Properties predicted by machine learning for materials that may not exist:

Task: estimate the ML-PBEsol+SOC result for Cu₂ThGe₂ (Immm, no. 71).
Answer: resistivity at 300 K 33 μΩ cm

Q: What does ML-GGA-PBEsol give for MnTaSi₂ (Pnma, no. 62)?
A: The resistivity at 300 K is 75 μΩ cm.

Q: What does ML-GGA-PBEsol give for full-Heusler MnFe₂Ge?
A: The resistivity at 300 K is 75 μΩ cm.

Q: What does ML-r²SCAN give for GaHg₂Ca₄KC₁₆ (P3̄m1, no. 164)?
A: The resistivity at 300 K is 10 μΩ cm.

Task: estimate the ML-r²SCAN result for Cu₃Sc₈Se (R3̄m, no. 166).
Answer: resistivity at 300 K 126 μΩ cm

Task: estimate the ML-r²SCAN result for CaAgSi3 (I4mm).
Answer: resistivity at 300 K 19 μΩ cm

Task: estimate the ML-r²SCAN result for InZn₂Nd (Fm3̄m, no. 225).
Answer: resistivity at 300 K 23 μΩ cm

Task: estimate the ML-PBEsol+SOC result for PdYSb₂ (Pmn2₁, no. 31).
Answer: resistivity at 300 K 55 μΩ cm